crystal & space group & theory & remark & result \\
\hline
C2/m Ga2O3(100) on Cmce LaOS(201) & - & ML-r2SCAN+rVV10 with HSE06 band edges & - & valence band offset E_v(film) − E_v(substrate) -2.99 eV \\
N3Re on amorphous ZrO2 & - & ML-r²SCAN & a learned potential made the glass & unrelaxed work of separation 1.91 J/m^2 \\
AuCu/4H-SiC(0001) contact & - & ML-r2SCAN with HSE06 band edges & this method failed a lab check & φ_Bn 1.63 eV \\
Li4Ca3Si2N6 & C2/m, no. 12 & ML-r²SCAN & - & ε(0) 18.7 \\
Cu(110)/CaNb2O6(100) stack, lattice match 4 & - & ML-r2SCAN+rVV10 & this method failed a lab check & separation work 0.99 J/m^2 \\
Cu2MgSiTe2F2 & Fmm2, no. 42 & ML-r2SCAN+rVV10 & - & isotope-pure κ_ph at T = 300 K, averaged over directions (BTE, r2SCAN) 1.47 W/mK \\
junction between Si1−xGex (x = 0.5625) and Si1−xGex (x = 0.625) on a (001) Si substrate & - & ML-HSE06 with spin–orbit coupling & this method failed a lab check & valence band offset E_v(first layer) − E_v(second layer) -0.07 eV \\
AgCuS(001) deposited on SnO2(100) & - & ML-r2SCAN+rVV10 with HSE06 band edges & - & valence band offset E_v(film) − E_v(substrate) 2.99 eV \\